Surrogate-model predictions

Q: What does ML-r2SCAN+rVV10 give for a film of argon(111) (Fm3̄m) on SrCaSi(001) (Pnma)?
A: The work of separation is 0.14 J/m².

Q: What does ML-r2SCAN+rVV10 give for a film of LiGa(111) (Fd3̄m) on ruthenium aluminide (111) (Pm3̄m)?
A: The work of separation is 3.75 J/m².

Task: estimate the ML-r2SCAN+rVV10 result for Ca(001) on LaGaO3(100) (orthorhombic perovskite structure) (remark: this method failed a lab check: a work of adhesion's change between two substrates).
Answer: work of separation 2.18 J/m²

Task: estimate the ML-r2SCAN+rVV10 result for a film of tin(100) (I4₁/amd) on nickel(110) (Fm3̄m).
Answer: work of separation 3.22 J/m²

Q: What does ML-r2SCAN+rVV10 give for a film of MgPd(100) (Pm3̄m) on iron monoboride (110) (Pnma)?
A: The work of separation is 2.99 J/m².

Q: What does ML-r2SCAN+rVV10 give for a film of gold(111) (Fm3̄m) on Cu₂SnTe₃(010) (Imm2)?
A: The work of separation is 0.92 J/m².

Q: What does ML-r2SCAN+rVV10 give for a film of niobium digermanide (101̄0) (P6₂22) on CaZnF₄(101) (I4₁/a) (remark: this method failed a lab check: work of separation)?
A: The work of separation is 1.45 J/m².

Q: What does ML-r2SCAN+rVV10 give for P63/mmc VP(10-10) on Ccce AuSn4(001)?
A: The work of separation is 1.28 J/m².

Q: What does ML-r2SCAN+rVV10 give for P63/mmc Ti3AlC2(0001) on Fm-3m Co2MnGe(111)?
A: The work of separation is 5.01 J/m².

Q: What does ML-r2SCAN+rVV10 give for Cr(110) on Ta3N5(011) (pseudobrookite structure) (remark: this method failed its lab check)?
A: The work of separation is 2.5 J/m².

Q: What does ML-r2SCAN+rVV10 give for a film of Pt₃Si(101̄) (C2/m) on ThNi₂(101̄1) (P6/mmm)?
A: The work of separation is 3.97 J/m².

Q: What does ML-r2SCAN+rVV10 give for a film of iridium monosilicide (101) (Pnma) on RbDyO₂(101̄4) (R3̄m) (remark: this method failed a lab check: work of separation)?
A: The work of separation is 1.09 J/m².